Calculated results with some random noise added

We ran approximate DFT-HSE06 on the complex formed by a Lu-for-Hf substitution and a Mg-for-Hf substitution (Lu_{Hf}–Mg_{Hf}) in monoclinic HfO2 (P2_1/c) and found that its binding energy (positive if they attract) (Fermi level at the conduction band's bottom) is -0.13 eV.

When the complex formed by an As-for-Si substitution and C on the Si site (As_{Si}–C_{Si}) in 4H-SiC (P6_3mc) is calculated with approximate DFT-HSE06, the binding energy (positive if they attract) (As_Si(+1) + C_Si(0) → As_Si–C_Si(+1)) is -0.19 eV.

We ran approximate DFT-HSE06 on the complex formed by a Be-for-Ga substitution and a Zn-for-Ga substitution (Be_{Ga}–Zn_{Ga}) in β-Ga2O3 and found that its transition level above valence band (-1/-2) is 1.7 eV.

We ran approximate DFT-HSE06 on the complex formed by a B-for-Si substitution and a C-for-O substitution (B_{Si}–C_{O}) in quartz (SiO2) (P3_221) and found that its binding energy (positive if they attract) (B_Si(-1) + C_O(-1) → B_Si–C_O(-2)) is -0.54 eV.

We ran approximate DFT-HSE06 on Ta hopping between interstitial positions in wurtzite GaN (q = +3) (remark: In r2SCAN a form with the displaced host atom further from the guest, or the host further rearranged, lies up to 0.2 eV below the lowest compact form) and found that its migration barrier (within the (0 0 1) plane) is 1.58 eV.

When Be on Al's site next to C on N's site in wurtzite AlN (P63mc) is calculated with approximate DFT-HSE06, the binding energy (positive if they attract) (Be_Al(-1) + C_N(-1) → Be_Al–C_N(-2)) is -0.65 eV.

We ran approximate DFT-HSE06 on the complex formed by a Mg-for-Al substitution and a N-for-O substitution (Mg_{Al}–N_{O}) in theta-Al2O3 and found that its binding energy (positive if they attract) (Fermi level at the conduction band's bottom) is -1.13 eV.

We ran approximate DFT-HSE06 on a vacancy of Si next to interstitial H in diamond cubic Si (Fd-3m) and found that its binding energy (positive if they attract) (v_Si(-1) + H_i(+1) → v_Si–H_i(0)) is 2.26 eV.